Machine-learning estimates, not calculations

Mo2C(010) [Pbcn]/MgPdF6(01-12) [R-3] stack / ML-predicted r2SCAN+rVV10 (remark: this method failed a lab check: work of separation) / interface separation energy: 4.73 J m⁻²